Estimates from a network trained on simulations (not simulated directly):

Calculations on P6₃/mmc GaS(0001) on a Fd3̄m Si(111) substrate with ML-r2SCAN+rVV10 with HSE06 band edges yield a VBO (GaS − Si) of -0.8 eV. Calculations on P3̄1m Li₂ZrF₆(101̄0) on a F4̄3m CdTe(110) substrate with ML-r2SCAN+rVV10 with HSE06 band edges yield a VBO (Li₂ZrF₆ − CdTe) of -5.4 eV. With ML-r2SCAN+rVV10 with HSE06 band edges, we obtain for P63mc CdBr2(0001) [4H polytype] on P4/nmm BiOF(001) a VBO (CdBr₂ − BiOF) of -0.4 eV. With ML-r2SCAN+rVV10 with HSE06 band edges, we obtain for Fm3̄m K₂SnCl₆(111) on a P2₁/m PbTi₃O₇(001) substrate a VBO (K₂SnCl₆ − PbTi₃O₇) of -1.6 eV. With ML-r2SCAN+rVV10 with HSE06 band edges, we obtain for Pnma LaYO3(100) on Pnma La2TiO5(100) a VBO (LaYO₃ − La₂TiO₅) of 0.2 eV. With ML-r2SCAN+rVV10 with HSE06 band edges, we obtain for Ia-3 Gd2O3(110) on C2/c ZrMo2O8(20-1) (remark: 4f levels left out) a VBO (Gd₂O₃ − ZrMo₂O₈) of 0.9 eV. Calculations on F-43m BeTe(110) on Fm-3m CaTe(100) with ML-r2SCAN+rVV10 with HSE06 band edges yield a VBO (BeTe − CaTe) of -0.2 eV. Calculations on Fm3̄m AgBr(110) on a Fd3̄m Ge(100) substrate with ML-r2SCAN+rVV10 with HSE06 band edges yield a VBO (AgBr − Ge) of -1.4 eV. With ML-r2SCAN+rVV10 with HSE06 band edges, we obtain for I4₁/amd ScVO₄(101) on a R3̄m B(101̄1) substrate a VBO (ScVO₄ − B) of -3.7 eV. Calculations on Fm3̄m NaCl(110) on a R3̄m NiCl₂(0001) substrate with ML-r2SCAN+rVV10 with HSE06 band edges yield a VBO (NaCl − NiCl₂) of 0.7 eV. With ML-r2SCAN+rVV10 with HSE06 band edges, we obtain for R3̄m NaYS₂(0001) on a Fd3̄m MgAl₂O₄(110) substrate a VBO (NaYS₂ − MgAl₂O₄) of 2.5 eV. Calculations on Fm3̄m NaBr(110) on a P2₁3 ZrOS(110) substrate with ML-r2SCAN+rVV10 with HSE06 band edges yield a VBO (NaBr − ZrOS) of -0.9 eV. With ML-r2SCAN+rVV10 with HSE06 band edges, we obtain for P4₂/mnm GeO₂(100) on an I4̄ Cu₂ZnGeTe₄(001) substrate a VBO (GeO₂ − Cu₂ZnGeTe₄) of -3.5 eV. With ML-r2SCAN+rVV10 with HSE06 band edges, we obtain for Immm Sr2PdO3(001) on Ia-3 Gd2O3(110) (remark: 4f levels left out) a VBO (Sr₂PdO₃ − Gd₂O₃) of 1.1 eV. Calculations on I-42d MgGeAs2(100) on F-43m BeSe(100) with ML-r2SCAN+rVV10 with HSE06 band edges yield a VBO (MgGeAs₂ − BeSe) of 0.9 eV. With ML-r2SCAN+rVV10 with HSE06 band edges, we obtain for Fm3̄m MgO(100) on an I4₁/amd LuVO₄(110) substrate, coincidence cell 2 a VBO (MgO − LuVO₄) of 1.6 eV. With ML-r2SCAN+rVV10 with HSE06 band edges, we obtain for I4̄2d MgGeAs₂(001) on a Pnma PrYO₃(100) substrate (remark: 4f levels left out) a VBO (MgGeAs₂ − PrYO₃) of 2.9 eV. Calculations on Pm3̄m KTaO₃(110) on an Imma Zn₂SnO₄(101) [spinel (111)] substrate with ML-r2SCAN+rVV10 with HSE06 band edges yield a VBO (KTaO₃ − Zn₂SnO₄) of -1.0 eV. With ML-r2SCAN+rVV10 with HSE06 band edges, we obtain for Pnma SrCaSn(100) on a Cmcm DyCl₃(021) substrate (remark: 4f levels left out) a VBO (SrCaSn − DyCl₃) of 4.5 eV. Calculations on I4₁/amd LuPO₄(110) on a Pm3̄m Mg₃NF₃(100) substrate with ML-r2SCAN+rVV10 with HSE06 band edges yield a VBO (LuPO₄ − Mg₃NF₃) of -2.4 eV. With ML-r2SCAN+rVV10 with HSE06 band edges, we obtain for P6₃/mmc GaSe(0001) on a Pmc2₁ InGaN₂(010) [wurtzite (10-10)] substrate a VBO (GaSe − InGaN₂) of 0.0 eV. Calculations on Pnnm FeSe2(101) on Fm-3m PbS(100) with ML-r2SCAN+rVV10 with HSE06 band edges yield a VBO (FeSe₂ − PbS) of -0.5 eV. Calculations on R3̄m YOF(0001) on a R3̄m NaHoS₂(101̄4) substrate with ML-r2SCAN+rVV10 with HSE06 band edges (remark: 4f levels left out) yield a VBO (YOF − NaHoS₂) of -2.2 eV. Calculations on Cm AlGa₃N₄(010) [wurtzite (11-20)] on a P4̄m2 InGaP₂(001) [zincblende (100)] substrate with ML-r2SCAN+rVV10 with HSE06 band edges yield a VBO (AlGa₃N₄ − InGaP₂) of -1.1 eV.